Estimates for ideal, clean interfaces

Compound, Theory, Remark, Work of separation [J/m²]
Ce (111)–Zr-ended SrZrO₃ (010) interface, estimated r2SCAN+rVV10, this method failed a lab check: a work of adhesion's change between two substrates, 1.7
PrMg (100)/ScNi₂ (100) stack, estimated r2SCAN+rVV10, -, 2.8
TaC (100)/AlInP₂ (112) [zincblende (110)] stack, estimated r2SCAN+rVV10, this method failed a lab check: work of separation, 1
Re (101̄0)/Rh (100) stack, estimated r2SCAN+rVV10, -, 5.8
SmRh (100)/rhombohedral Al₂O₃ (011̄2) stack, estimated r2SCAN+rVV10, this method failed a lab check: work of separation, 2.2
fcc Co (111)/LaSeF (0001) stack, estimated r2SCAN+rVV10, this method failed a lab check: work of separation, 1
Cmcm NbB(111) on P63/mmc MoS2(0001), estimated r2SCAN+rVV10, this method failed a lab check: work of separation, 1
PdAs₂ (100)/CuCrO₂ (11̄02) stack, estimated r2SCAN+rVV10, this method failed a lab check: work of separation, 1.3